Surrogate-model predictions

1. P-6m2 molybdenum monocarbide (11-20)/P4/nmm lead chlorofluoride (001) interface: surrogate r2SCAN+rVV10 (remark: this method failed a lab check: work of separation) interfacial work of separation 0.72 J/m^2
2. P6<sub>3</sub>/m Ti<sub>3</sub>Se<sub>4</sub>(10-10)/Pm-3n V<sub>3</sub>Sb(110) interface: surrogate r2SCAN+rVV10 interfacial work of separation 2.93 J/m^2